1. CoAl(110)/rock salt-structured ScN(001): ML-r²SCAN+rVV10 with HSE06 band edges Schottky barrier to the conduction band -0.1 eV
2. Ta4SiTe4 (space group Pbam), neutral Si vacancy, Si-rich: ML-r²SCAN+rVV10 formation energy 4.0 eV